Surrogate-model predictions for known or invented materials

We ran ML-DFT (r2SCAN) on hexagonal Zr₆MnSe₂ (P6̄2m) and found that its largest site-resolved magnetic moment is 2.56 μB.